1. orthorhombic Ga₃N₃Si in Imm2: ML-r2SCAN plasma frequency ωp 3.32 eV
2. Co₂Si on top of SiGe(110): ML-r²SCAN with HSE06 band edges (remark: this method failed a lab check) n-SBH 0.66 eV
3. Cd₀.₄₃₇₅Mg₀.₅₆₂₅S/Si₀.₀₃₁₂₅Ge₀.₉₆₈₇₅ heterostructure, (110) orientation, at the in-plane lattice constant of Ge: ML-HSE06 + SOC (remark: this method failed a lab check) hole barrier from Cd₀.₄₃₇₅Mg₀.₅₆₂₅S into Si₀.₀₃₁₂₅Ge₀.₉₆₈₇₅ -2.39 eV
4. glassy As₂₃Ga₇Ge₁₃S₂₄Se₃₃: ML-r²SCAN+D3 (remark: a learned potential made the glass) energy of formation (E_form) -0.19 eV/atom
5. Au(001) on a Ta₃N₅(110) (pseudobrookite type) substrate: ML-r²SCAN+rVV10 (remark: this method failed a lab check) work of separation (WoS) 1.17 J/m2
6. rhombohedral C₁₂H₃₀N₂O₇ in R3: ML-HSE06 predicted energy band gap 6.90 eV
7. monoclinic Bi₇O₂₈Si₂Th₆Y in C2/m, Va_Y: ML-r²SCAN with HSE06 band edges (remark: further charges may be stable) trap level Et − Ev (+/0) 0.73 eV
8. KTaO3/LaAl0.5Sc0.5O3 on KTaO3(001): an ML model of a dielectric-dependent hybrid + SOC (remark: this method failed a lab check) electron barrier from KTaO₃ into LaAl₀.₅Sc₀.₅O₃ 2.64 eV